Surrogate-model predictions for materials that may not exist (not simulated directly).

We ran ML-r2SCAN+rVV10 on bilayer CaRb2S6 (remark: this method failed a lab check) and found that its work of separation is 0.287 J/m².